Estimated by a model fitted to DFT

With ML-estimated HSE06, we obtain for substitutional Mn on the Zn sublattice beside Ba on the Zn site in InGaZnO4 (P2/m) (an ordered alloy) (remark: shallow levels aren't counted) a +1/0 ionization level above the VBM of 1.35 eV. With ML-predicted HSE06, we obtain for the nearest-neighbour pair of P on the Si sublattice and a single P atom replacing O in alpha-quartz SiO2 (remark: shallow levels aren't counted) a +1/0 charge-state transition energy above the VBM of 2.52 eV. With ML-estimated HSE06, we obtain for Be on Ga's site next to interstitial Mn in zinc-blende GaAs (remark: shallow levels aren't counted) a transition level above valence band (+1/0) of 0.69 eV. With ML-HSE06, we obtain for B on C's site next to interstitial Ni in 4H-SiC (P63mc) (remark: shallow levels aren't counted) a transition level above valence band (+1/0) of 0.95 eV.